Surrogate-model predictions

ML-predicted HSE06 predicts that a complex of substitutional Be on the Al sublattice and a V_Al vacancy in corundum (Al2O3) (remark: shallow levels aren't counted) has a E_C − ε(-1/-2) of 6.26 eV.